Neural-network predictions for known or invented materials

compound  symmetry  functional  incompressibility [GPa]
Cs₂BaPO₄F  Cmcm  ML-r2SCAN meta-GGA  41.0
BaMgScF₇  P2₁/c  ML-r2SCAN+U  67
Ti6HgN  P-31c  ML-r2SCAN meta-GGA  136
Ni₂SnRhSe₈  C2  ML-r2SCAN meta-GGA  53
Sr₃Hf₃Au₂  Cmcm  ML-r2SCAN meta-GGA  42.6
BaSrZn₂Ge₂  P3̄m1  ML-r2SCAN meta-GGA  48.9
AgMg₃GaTe₅  P1  ML-r2SCAN+rVV10  41.0
CaPtSn₂Zn  I4mm  ML-r2SCAN meta-GGA  76